Task: estimate the ML model of the study of adsorption in HSE06 (starting from r²SCAN's structures) result for a (112)-oriented surface of Y$_{3}$Au$_{4}$Mg$_{7}$ (C2/m, no. 12).
Answer: adsorption energy of F by HSE06 -2.6 eV